Surrogate-model predictions

At the estimated r2SCAN+rVV10 level, a Pm-3m SmRh (110)/Pnnm FeSe2 (101) junction (remark: this method failed a lab check: work of separation) shows a work of separation W_sep of 2.13 J/m^2.

At the estimated r2SCAN+rVV10 level, a P63/mcm Hf5Ge3 (10-10)/Fm-3m Au (100) junction shows a work of separation W_sep of 3.79 J/m^2.

At the estimated r2SCAN+rVV10 level, a P-6m2 TaN (10-10)/Pm-3m NdCd (111) junction shows a work of separation W_sep of 2.02 J/m^2.

According to estimated r2SCAN+rVV10, a P-3m1 AgScSe2 (10-12)/Pnma SrCaSi (001) junction has a work of separation W_sep of 1.19 J/m^2.

According to estimated r2SCAN+rVV10, Fm-3m InTe(100) on I4/mmm Pt2Si(100) has a work of separation W_sep of 1.35 J/m^2.

According to estimated r2SCAN+rVV10, a Fm-3m NaBr (110)/Pnnm InS (101) junction has a work of separation W_sep of 0.34 J/m^2.

According to estimated r2SCAN+rVV10, a C2/c Cu6Sn5 (110)/P6/mmm YCu5 (11-21) junction has a work of separation W_sep of 2.6 J/m^2.

According to estimated r2SCAN+rVV10, La(001) on B-ended TaB2(0001) (aluminium diboride structure) (remark: this method has passed no lab check, and failed one on pairs that react) has a work of separation W_sep of 3.65 J/m^2.

At the estimated r2SCAN+rVV10 level, Zr(0001) on Mo-ended Mo2B(001) (CuAl2 structure) (remark: this method has passed no lab check, and failed one on pairs that react) shows a work of separation W_sep of 4.61 J/m^2.

According to estimated r2SCAN+rVV10, an Im-3m Ta (110)/Cmc21 Cs2Se3 (110) junction (remark: this method failed a lab check: work of separation) has a work of separation W_sep of 1.31 J/m^2.

According to estimated r2SCAN+rVV10, the interface between Pt (111) and Ta-terminated TaN (0001) (tungsten carbide structure) (remark: this method has passed no lab check, and failed one on pairs that react) has a work of separation W_sep of 6.36 J/m^2.

At the estimated r2SCAN+rVV10 level, a Fm-3m Ag (110)/Pm-3m HfRu (110) junction shows a work of separation W_sep of 2.95 J/m^2.

According to estimated r2SCAN+rVV10, the interface between Sc (0001) and LiTaO3 (10−10) (lithium niobate structure) (remark: this method failed a lab check: a work of adhesion's change between two substrates) has a work of separation W_sep of 2.29 J/m^2.

At the estimated r2SCAN+rVV10 level, a Cmcm VB (010)/Cmcm YSi (001) junction shows a work of separation W_sep of 3.33 J/m^2.

According to estimated r2SCAN+rVV10, Pnma IrGe(101) on Pm-3m ZrRh3(100) has a work of separation W_sep of 3.95 J/m^2.

According to estimated r2SCAN+rVV10, an I-42d AgAlTe2 (103)/P63/mmc MoS2 (0001) junction has a work of separation W_sep of 0.22 J/m^2.

According to estimated r2SCAN+rVV10, Pm-3n W(110) on P3121 BeF2(10-10) (remark: this method failed a lab check: work of separation) has a work of separation W_sep of 0.97 J/m^2.

According to estimated r2SCAN+rVV10, a Cmcm BaCu4S3 (010)/Pnnm FeP2 (010) junction has a work of separation W_sep of 0.51 J/m^2.

According to estimated r2SCAN+rVV10, a P42/mnm MoO2 (001)/P6/mmm LaZn5 (11-21) junction has a work of separation W_sep of 1.97 J/m^2.

At the estimated r2SCAN+rVV10 level, Im-3m Cs(100) on P-3m1 SrMg2As2(10-11) (remark: this method failed a lab check: work of separation) shows a work of separation W_sep of 0.29 J/m^2.

At the estimated r2SCAN+rVV10 level, a P-62m Pd2Ge (11-21)/P63/mmc LiNbO2 (0001) junction (remark: this method failed a lab check: work of separation) shows a work of separation W_sep of 1.15 J/m^2.

At the estimated r2SCAN+rVV10 level, a Pbcn Mo2C (101)/P63/mmc Ti2InN (10-10) junction shows a work of separation W_sep of 2.52 J/m^2.

At the estimated r2SCAN+rVV10 level, an Im-3m W (111)/R-3c Ga2O3 (0001) junction (remark: this method failed a lab check: work of separation) shows a work of separation W_sep of 2.54 J/m^2.

At the estimated r2SCAN+rVV10 level, a Pm-3m YPt3 (100)/I4/mcm Mo2B (001) junction shows a work of separation W_sep of 5.74 J/m^2.